Formula; Theory; Valence offset (film less substrate) [eV]
wurtz-stannite Cu₂CdSiS₄ (010)/monoclinic ZrSe₃ (001); ML-r2SCAN+rVV10 with HSE06 band edges; -0.07